# Properties predicted by machine learning (not simulated directly)

When Al0.8125Ga0.1875Sb/InP on InAs(001) is calculated with ML-HSE06 + spin-orbit coupling (remark: this method failed a lab check), the valence band offset (Al₀.₈₁₂₅Ga₀.₁₈₇₅Sb relative to InP) is 0.6 eV.
When In0.75Ga0.25As/In0.625Al0.375P on InAs(110) is calculated with ML-HSE06 + spin-orbit coupling (remark: this method failed a lab check), the valence band offset (In₀.₇₅Ga₀.₂₅As relative to In₀.₆₂₅Al₀.₃₇₅P) is 0.4 eV.
When a Si₁₋ₓGeₓ (x = 0.375)/AlAs heterostructure, pseudomorphic on InP(110) is calculated with ML-HSE06 + spin-orbit coupling (remark: this method failed a lab check), the valence band offset (Si₀.₆₂₅Ge₀.₃₇₅ relative to AlAs) is 0.7 eV.
We ran ML-HSE06 + spin-orbit coupling on a ZnS₁₋ₓTeₓ (x = 0.8125)/GaAs₁₋ₓSbₓ (x = 0.5) heterostructure, pseudomorphic on InAs(001) (remark: this method failed a lab check) and found that its valence band offset (ZnS₀.₁₈₇₅Te₀.₈₁₂₅ relative to GaAs₀.₅Sb₀.₅) is -0.6 eV.
We ran ML-HSE06 + spin-orbit coupling on a GaAs₁₋ₓSbₓ (x = 0.875)/Si₁₋ₓGeₓ (x = 0.21875) heterostructure, pseudomorphic on GaAs(001) (remark: this method failed a lab check) and found that its valence band offset (GaAs₀.₁₂₅Sb₀.₈₇₅ relative to Si₀.₇₈₁₂₅Ge₀.₂₁₈₇₅) is 0.9 eV.
We ran ML-HSE06 + spin-orbit coupling on a ZnₓCd₁₋ₓSe (x = 0.5)/Ga₀.₂₅Al₀.₇₅As₀.₃₇₅Sb₀.₆₂₅ heterostructure, pseudomorphic on GaAs(001) (remark: this method failed a lab check) and found that its valence band offset (Zn₀.₅Cd₀.₅Se relative to Ga₀.₂₅Al₀.₇₅As₀.₃₇₅Sb₀.₆₂₅) is -1.3 eV.
We ran ML-HSE06 + spin-orbit coupling on Hg0.3125Zn0.625Cd0.0625S0.625Se0.375/GaAs0.5625P0.4375 on GaP(110) (remark: this method failed a lab check) and found that its valence band offset (Hg₀.₃₁₂₅Zn₀.₆₂₅Cd₀.₀₆₂₅S₀.₆₂₅Se₀.₃₇₅ relative to GaAs₀.₅₆₂₅P₀.₄₃₇₅) is -0.7 eV.
We ran ML-HSE06 + spin-orbit coupling on an In₀.₅Al₀.₅As₀.₆₈₇₅P₀.₃₁₂₅/AlAs₁₋ₓSbₓ (x = 0.375) heterostructure, pseudomorphic on InP(001) (remark: this method failed a lab check) and found that its valence band offset (In₀.₅Al₀.₅As₀.₆₈₇₅P₀.₃₁₂₅ relative to AlAs₀.₆₂₅Sb₀.₃₇₅) is -0.3 eV.